Surrogate-model predictions

crystal, method, remark, work of separation [J/m²]
Cmcm CrB(010) on Fm-3m Ir(110), ML-r2SCAN+rVV10, -, 5.39
TaN(11-20) (P-6m2) on top of orthorhombic HfTe5(021), ML-r2SCAN+rVV10, -, 1.51
NaCl-type NdTe(100) on top of hexagonal Co(10-10), ML-r2SCAN+rVV10, -, 2.08
β-Ta2N(0001) on top of cubic LaPt2(111), ML-r2SCAN+rVV10, -, 3.81
orthorhombic Ge2ON2(100) on top of tetragonal Cs2HgO2(110), ML-r2SCAN+rVV10, -, 0.87
Pm-3m RuAl(110) on P4/nmm LaSF(001), ML-r2SCAN+rVV10, this method failed a lab check: work of separation, 1.74
P-3m1 Nd2O2Se(0001) on R-3m CdCl2(0001), ML-r2SCAN+rVV10, -, 0.5
tetragonal Nb5Se4(110) on top of tetragonal TaO2(100), ML-r2SCAN+rVV10, -, 0.69
Fd-3m Bi2Ru2O7(111) on R-3m Bi2Te2Se(0001), ML-r2SCAN+rVV10, this method failed a lab check: work of separation, 0.54
Ce(001) on Al2SiO5(001) (andalusite structure), ML-r2SCAN+rVV10, this method failed a lab check: a work of adhesion's change between two substrates, 2.06
C15 YRh2(100) on top of rhombohedral LiPb(10-11), ML-r2SCAN+rVV10, -, 2.17
P3121 IrGe4(10-11) on Fm-3m YH2(110), ML-r2SCAN+rVV10, -, 1.75
orthorhombic LaScO3(001) on top of tetragonal CuInS2(110), ML-r2SCAN+rVV10, -, 1.12
Pm-3m SmRh(111) on P21/c MoO2(10-1), ML-r2SCAN+rVV10, -, 2.7
L12 ScRh3(100) on top of delafossite PtCoO2(0001), ML-r2SCAN+rVV10, -, 5.83
Cmcm CaTi2O4(010) on I4/mmm In(101), ML-r2SCAN+rVV10, -, 1.37